Estimates, from a fitted model

For each compound: ML-estimated atomic volume Ω [Å³]; ML-estimated total thermal conductivity [W m⁻¹ K⁻¹]; ML-estimated Debye temperature [K]
SrMn₂Si₂ = 18.82 5.2 397
PH7CNO4 = 8.67 1.20 356
Cu₄GdP₃ = 14.85 17.2 320
TaBr₂F₆ = 19.21 1.15 150
AsAl₂ = 19.25 28.4 354
H₇S₈NCl = 16.08 1.16 228
CaC₂Se₂O₆F₆ = 15.16 1.15 217
Bi₂SrAg₂P₄O₁₅ = 13.57 1.06 336
Cu4SiP10 = 17.15 4.55 454
LiVHg3O6 = 14.00 1.14 205
Ca₃Sb₈Pd₄ = 23.9 12.7 215
Cu₄Ni₄Dy₃ = 15.67 31.8 287
BaSb₃ = 34.1 1.38 172
Al₁.₀₂Fe₀.₈₃₄Cu₀.₁₄₃₁Au₀.₀₀₂₉ = 12.58 10.0 557
NdAl₀.₃B₂.₇H₁₂ = 10.93 3.04 336
Ca2CoAlO5 = 11.92 3.97 507
Cu₃In₂KSe₅ = 24.2 1.05 198
Cu₉Hf₂B₆O₂₂ = 10.83 2.90 435
GdBPt₃ = 15.52 21.9 265
Ni₃Y₂Ge₃O₁₂ = 11.59 3.79 505
BrH9Hf3OPdS = 12.01 2.28 276
LiInP2O7 = 12.18 3.28 482
Cu9Li31 = 16.55 76 282
HgGeN2 = 13.69 8.9 342
KNa2B6ClO10 = 12.24 2.42 507
Nd₂CeBrO₄ = 17.73 2.25 316
Pnma Be₀.₅Cd₀.₅FeCrO₄ = 10.46 4.44 546
Cd₃Te₂Ag₁₀Se₆ = 23.2 0.247 149
Mg₅Er₂K₂Cl₁₈ = 25.6 1.20 222
Fe₉Zr₅P₇ = 13.27 6.3 513
KSF₅ = 15.94 1.05 194
TiNa₃O₄F₃ = 12.49 1.81 419